strontium aluminate [No. 227], neutral missing O atom (v_O), O-rich by ML-r²SCAN => E_f 6.15 eV
K2BeC6H3 [P-3c1], neutral Be vacancy, Be-rich by ML-r²SCAN => E_f 1.90 eV